Estimated by a model fitted to DFT

{"compound": "4H-SiC", "space_group": "P63mc", "system": "Si on C's site next to interstitial Cr", "method": "ML-HSE", "association energy (Si_C^{0} + Cr_i^{0} ⇌ (Si_C–Cr_i)^{0}, energy cost of separating the pair) [eV]": 0.6}